Approximate values: calculated results with some random noise added.

With approximate HSE06 with spin–orbit coupling, the valence-band offset (first layer minus the second layer) for the GaAs/AlPSb (Sb content 25%) interface grown on GaAs(110) is 0.3 eV.
Going by approximate r²SCAN+rVV10 with HSE06 band edges, the valence-band offset (film minus the substrate) for orthorhombic CaSc<sub>2</sub>O<sub>4</sub> (001) on tetragonal MnF<sub>2</sub> (100) should be 0.1 eV.
For Y<sub>3</sub>Au<sub>2</sub> on InGaP<sub>2</sub> (001) (remark: this method failed its lab check), we find the approximate r²SCAN with HSE06 band edges Φ<sub>Bn</sub> to be about 0.59 eV.
The approximate r²SCAN (Ansatz, on a learned potential's structure, mesh ang: 32) prediction for the per-defect segregation energy of a Σ5(310) molybdenum grain boundary with co-segregated carbon at interstitial position 1, oxygen at interstitial position 2 and nitrogen at the tight substitutional position is -1.61 eV.
Q: What is the approximate HSE relative energy E<sub>rel</sub> on a lattice site in the 1st atomic plane of Si (main interface site taken as zero) for Si<sub>0.5</sub>Ge<sub>0.5</sub> on (111) Si with Pb substitution for either Ge or Si at the interface (1.95×10¹⁴ per cm²) (remark: the alloy is an ordered stand-in)? A: 0.08 eV.
In approximate r²SCAN (Ansatz, unrelaxed), the change in electron Schottky barrier height associated with the P-for-Ge substitution on the amorphous side of the Ti<sub>0.50</sub>(Si,Ge)0.50/Si<sub>0.5</sub>Ge<sub>0.5</sub> junction (sample 4, site 6, local environment: 7 Ti, 1 Ge, 1 Si) is -0.03 eV.
Approximate r²SCAN+rVV10 with HSE06 band edges puts the valence-band offset (bottom layer minus the top layer) for the 2D heterostructure ZrSeS/MoSe<sub>2</sub> (remark: this method failed a lab check: barrier for holes) at 0.7 eV.
For an O vacancy complexed with a Zr vacancy (V<sub>O</sub>–V<sub>Zr</sub>) in ordered Hf<sub>0.5</sub>Zr<sub>0.5</sub>O<sub>2</sub> (Pc, an ordered alloy), we find the approximate r²SCAN (-2/-3) defect level above the top of the valence band to be about 4.12 eV.
Checked the approximate dielectric-dependent hybrid with spin–orbit coupling valence-band offset (first layer minus the second layer) for the β-Al<sub>0.25</sub>In<sub>0.5</sub>Ga<sub>1.25</sub>O<sub>3</sub>/β-Al<sub>0.25</sub>In<sub>0.25</sub>Ga<sub>1.5</sub>O<sub>3</sub> interface grown on β-Al<sub>0.25</sub>In<sub>0.25</sub>Ga<sub>1.5</sub>O<sub>3</sub>(010) (remark: this method failed a lab check: barrier for holes) and got 0.2 eV.
